crystal; method; remark; V_t shift [V]
amorphous SiO2/HfO2 stack with an oxide layer whose cations are 50% radium and 50% dysprosium; ML-r²SCAN; "a learned potential made the glass; this method failed a lab check; the HfO2 is largely crystalline"; -0.761
amorphous SiO2/HfO2 with an oxide layer of 50% W and 50% Sn; ML-r²SCAN; "a learned potential made the glass; this method failed a lab check; the HfO2 is largely crystalline"; -0.201